Estimated by a model fitted to DFT

| Compound | Functional | Remark | Work of separation (WoS) [J m-2] |
|---|---|---|---|
| cubic TbAs(100) deposited on cubic Nb(100) | ML-estimated r2SCAN+rVV10 | - | 2.45 |
| hexagonal Dy(0001) deposited on tetragonal TiAl(001) | ML-estimated r2SCAN+rVV10 | - | 3.13 |
| tetragonal Y2BiO2(001) deposited on orthorhombic ZrGeTe4(010) | ML-estimated r2SCAN+rVV10 | this method failed a lab check: work of separation | 1.94 |
| monoclinic Ca3V2O8(100) deposited on orthorhombic InGaN2(110) [wurtzite (10-10)] | ML-estimated r2SCAN+rVV10 | - | 1.84 |